compound  symmetry  case  method  remark  result
Cu3Pa7O19  P63/m  -  ML-r²SCAN+U  -  shear modulus G 48.1 GPa
Sc3CuSi2  Pnma  (101) surface  an ML model of the study of adsorption in HSE06 (starting from r²SCAN's structures)  -  ΔE_ads(H2O) at the HSE06 level -1.12 eV
(110) CuCd2AlSe4 surface  I-4  from the bulk band edges  ML-HSE06 hybrid DFT  -  valence band maximum below the vacuum level 5.99 eV
Y4TiIr6N8  I4/m  -  ML-r2SCAN meta-GGA  -  electrical resistivity at 300 K 36.3 μΩ-cm
Pd5Sn7  Imm2  -  ML-r2SCAN meta-GGA  without LO-TO splitting  maximum zone-center phonon frequency (no LO-TO splitting) 189 cm-1
Sr2NiFeN2  P42/mnm  -  ML-PBEsol + SOC  -  electrical resistivity at 300 K 20.0 μΩ-cm
KBi2Ge3  Cmcm  -  ML-r2SCAN meta-GGA  -  estimated band gap 0.00 eV
Zr3Ir3SiAs2  P3112  -  ML-r2SCAN meta-GGA  -  K0 202 GPa
Y2MnBBi  Cmme  -  ML-r2SCAN meta-GGA  -  shear modulus G 48.0 GPa
scandium monoselenide contact on AlGaAs2(110)  -  -  ML-r2SCAN meta-GGA  -  interface energy per unit area 0.14 J m-2
ScSiSe3  R-3  N on Se's site, in the growth that favours it most  ML-r²SCAN+rVV10 with HSE06 band edges  further charges may be stable  formation energy with the Fermi level at midgap 2.50 eV
Zr4GaC2P  P-6m2  -  ML-r2SCAN meta-GGA  -  electrical resistivity at 300 K 30.4 μΩ-cm
amorphous As58Al27Sc15 oxide  -  -  ML-r2SCAN meta-GGA  a learned potential made the glass  estimated gap with tail states 3.63 eV
LaLiF6  F222  -  ML-r²SCAN+U  -  electron effective mass 17.2 m0
Ca2MnBeTe2Se2  P1  -  ML-r²SCAN+rVV10  -  electron effective mass 1.07 m0
CoNi5Th  P4/mmm  -  ML-r2SCAN meta-GGA  -  formation energy per atom -0.09 eV per atom
CrThVSe4  Cm  -  ML-r2SCAN meta-GGA  -  K0 67 GPa
ZnBeGe2N4  Pmn21  -  ML-HSE06 with spin-orbit coupling where it matters  -  electron effective mass 0.273 m0
crystalline CrNi on an amorphous alumina substrate  -  -  ML-r2SCAN meta-GGA  a learned potential made the glass; this method failed a lab check  effective workfunction Φ_eff 4.50 eV
glassy Si–B–O–N (39.3 at.% Si, 2.5 at.% B, 9.9 at.% O and 48.3 at.% N)  -  -  ML-r2SCAN meta-GGA  a learned potential made the glass  static dielectric constant 7.7
Cs2Mg(SeO3)2  R-3m  temperature: 300  ML-r2SCAN meta-GGA  -  directionally averaged lattice thermal conductivity κl at 300 K for a monoisotopic composition (Peierls–Boltzmann equation, r2SCAN) 2.00 W m⁻¹ K⁻¹
amorphous La40Ti40Zr20 oxide  -  -  ML-r2SCAN meta-GGA  a learned potential made the glass  static dielectric constant 24.5
rhodium germanide contact on zinc selenide (001)  -  -  ML-r²SCAN with HSE06 band edges  this method failed a lab check  φBn 1.16 eV
HfMoC2  R-3m  -  ML-r2SCAN meta-GGA  -  shear modulus G 206 GPa
Cr5O2  C2/c  -  ML-r2SCAN meta-GGA  -  shear modulus G 71 GPa
glassy Al–Si–Sr–Sc–O (20.2 at.% Al, 10.5 at.% Si, 4.7 at.% Sr, 3.5 at.% Sc and 61.2 at.% O)  -  -  an ML model of a learned potential  -  mass density (ρ) 2.98 g/cc
bilayer WSSe  -  -  ML-r²SCAN+rVV10  this method failed a lab check  separation work 0.353 J m-2
Sr7Al4Ge9  Fmm2  (100) surface  ML-r2SCAN meta-GGA  -  electron work function 3.43 eV
Mg15Bi4Pd2  P43  migration of the Mg vacancy, path: the easiest  ML-r²SCAN on a learned potential's paths  -  migration energy ΔEm 0.43 eV
LiLa3GeS7  P63  temperature: 300  ML-r2SCAN meta-GGA  -  directionally averaged lattice thermal conductivity κl at 300 K for a monoisotopic composition (Peierls–Boltzmann equation, r2SCAN) 2.45 W m⁻¹ K⁻¹
ZnSe0.8125Te0.1875/In0.3125Al0.6875P on InP(001)  -  -  ML-HSE06 + SOC  this method failed a lab check  conduction band offset (In0.3125Al0.6875P relative to ZnSe0.8125Te0.1875) -0.04 eV
UV30Cu30H  R-3  -  ML-r2SCAN meta-GGA  -  K0 153 GPa